ML-HSE06+SOC predicts that InAs0.0625P0.9375/InP on InP(001) (remark: this method failed a lab check) has a CBO (InP − InAs0.0625P0.9375) of 0.03 eV.

ML-DD-RSH-CAM gives Cl on Se's site in GeAsSe [C2/m] (remark: further charges may be stable) a trap level Et − Ev (0/+) of 0.76 eV.

ML-r2SCAN gives M-gadolinium niobate an orientation-averaged linear expansion coefficient α(300 K) of 10.4 ppm/K.

ML-r2SCAN gives Zn2Ag3BiPd6 [P4/mmm] a G of 36.8 GPa.

ML-r2SCAN predicts that Fe6IrSn [R-3m] has a plasma frequency of 4.82 eV.

ML-r2SCAN gives the (02-21) surface of O13Si4Ta2 [P321] an ionization potential of 7.64 eV.

ML-HSE06 predicts that P5S12Sb3 [P-1] (remark: without LO-TO splitting) has a highest phonon wavenumber at q = 0 (without LO–TO splitting) of 626 cm-1.

ML-r2SCAN+rVV10 predicts that Al3Sc(111) on PdCoO2(01−12) (delafossite structure) (remark: this method failed a lab check) has a work of separation (WoS) of 3.03 J/m².

ML-r2SCAN+rVV10 gives MgO(100) [Fm-3m] covered by Cu(111) [Fm-3m], fit 2 (remark: this method failed a lab check) a work of interfacial separation of 0.78 J/m².

ML-r2SCAN with HSE06 band edges gives a Mn-on-Ge antisite in GeMn2O3 [Cmc21] (remark: further charges may be stable) a trap level Et − Ev (0/+) of 0.73 eV.

ML-r2SCAN gives the interchange of one Sc atom and one Se atom in Sc9Se2 [Cmc21] (charge: 0) a formation energy of a pair of neighbouring anti-site defects of 2.28 eV.

ML-r2SCAN with HSE06 band edges gives a native Ba interstitial in BaO5PtSm2 [P4/mbm] (in the growth that favours it most) (remark: further charges may be stable) a formation energy with the Fermi level at midgap of 6.78 eV.

ML-r2SCAN with HSE06 band edges gives VSn2 on 6H-SiC(0001) (remark: this method failed a lab check) an n-SBH of 0.79 eV.

ML-r2SCAN+rVV10 with HSE06 band edges predicts that Fe(110)/monoclinic tungsten trioxide-type WO3(−101) has an n-SBH of -0.06 eV.

ML-r2SCAN+rVV10 with HSE06 band edges gives Pm-3m ErMg(110) on F-43m GaN(110) (remark: this method failed a lab check; 4f levels left out) an n-SBH of 0.78 eV.

ML-r2SCAN gives Zr–Si–Ti–O glass (20 at.% Zr, 10 at.% Si, 3.3 at.% Ti and 66.7 at.% O) (remark: a learned potential made the glass) a zero-frequency dielectric constant of 15.5.

ML-r2SCAN gives O13P4Pb3 [P-1] an ε(0) of 17.8.

ML-r2SCAN with hybrid band edges gives an amorphous Hf0.9Nd0.1O1.95 gate dielectric on 4H-SiC (remark: a learned potential made the glass; this method failed a lab check; 4f levels left out) a conduction band offset (Hf0.9Nd0.1O1.95 relative to 4H-SiC) of 0.81 eV.

ML-HSE06 gives AlBe2O6V [P21/c] a predicted electronic band gap of 3.17 eV.

ML-r2SCAN gives TiTcPtAl [F-43m] a G of 128 GPa.

ML-r2SCAN+rVV10 predicts that amorphous Al55Mg40Nb5 oxide (remark: a learned potential made the glass) has an E-modulus of 134 GPa.

ML-r2SCAN+rVV10 gives WO3(001) [P4/nmm] covered by Sc2O3(100) [Ia-3] (remark: this method failed a lab check) a work of interfacial separation of 1.20 J/m².

ML-r2SCAN predicts that Ac3Ca [P63/mmc] has an incompressibility of 18.8 GPa.

ML-r2SCAN with HSE06's shift gives amorphous Mg74Cu26 oxide (remark: a learned potential made the glass; this method failed a lab check) a predicted Tauc gap of 3.52 eV.

ML-r2SCAN predicts that AlNbO8Sr4 [Cmmm] has a G of 78 GPa.

ML-HSE06 predicts that SiAsTeSe glass (atomic ratio Si:As:Te:Se = 11:27:28:34) (remark: a learned potential made the glass) has a predicted band gap excluding tail states of 1.89 eV.

ML-r2SCAN with HSE06's shift predicts that amorphous Sc87Ga13 oxynitride with 5% N (remark: a learned potential made the glass; this method failed a lab check) has a predicted Tauc gap of 4.55 eV.

ML-r2SCAN+rVV10 gives BaGeP glass (atomic ratio Ba:Ge:P = 85:11:4) (remark: a learned potential made the glass) a formation energy per atom of -0.28 eV/atom.

ML-r2SCAN gives Cu2PdSe4 [Imma] a formation energy per atom of -0.22 eV/atom.

ML-r2SCAN gives a stack with a mixed oxide of aluminum (75%) and germanium (25%) between amorphous SiO2 and amorphous HfO2 (remark: a learned potential made the glass; this method failed a lab check; the HfO2 is largely crystalline) a Vth shift of 0.176 V.

ML-r2SCAN gives Hg in the Al matrix (T = 400 K) a grain-boundary segregation free energy ΔG_seg of -0.46 eV.

an ML model of a dielectric-dependent hybrid+SOC predicts that a NaSbO3/BaxCa1−xSnO3 (x = 0.5) heterostructure, strained to SrZr0.25Hf0.75O3 (001) (remark: this method failed a lab check) has a VBO (NaSbO3 − Ba0.5Ca0.5SnO3) of 0.23 eV.